Machine-learning estimates for possibly hypothetical materials (not first-principles results).

We ran ML-r2SCAN on cubic CuPtMg2 (Fm-3m) and found that its permittivity at 633 nm (ε1) is -15.2.

When La2Pd6GeSb (C2/m) is calculated with ML-r2SCAN, the permittivity at 633 nm (ε1) is -0.7.

We ran ML-r2SCAN on tetragonal Ir6FeTi (P4/mmm) and found that its permittivity at 633 nm (ε1) is 1.5.

When tetragonal Fe2LaB2C (I4/mmm) is calculated with ML-r2SCAN, the permittivity at 633 nm (ε1) is 2.0.

When orthorhombic PtFe2Pd3Y2Th (Amm2) is calculated with ML-r2SCAN, the permittivity at 633 nm (ε1) is -1.0.

When trigonal Al2In3Pd4 (P-3m1) is calculated with ML-r2SCAN, the permittivity at 633 nm (ε1) is -3.3.

We ran ML-r2SCAN on trigonal PtBiSe (P3m1) and found that its permittivity at 633 nm (ε1) is 0.6.

We ran ML-r2SCAN on monoclinic YHfLaN3 (P21/m) and found that its permittivity at 633 nm (ε1) is 3.7.

We ran ML-r2SCAN on Ca4Al6IrRh (Pmn21) and found that its permittivity at 633 nm (ε1) is -0.9.

We ran ML-r2SCAN on tetragonal Al2InZr (P4/mmm) and found that its permittivity at 633 nm (ε1) is 0.4.

We ran ML-r2SCAN on tetragonal Au2Ag2AlMg2Sc (P-4m2) and found that its permittivity at 633 nm (ε1) is -9.5.

We ran ML-r2SCAN on orthorhombic ordered TiGe0.5Si0.5 (Pmn21) and found that its permittivity at 633 nm (ε1) is 1.6.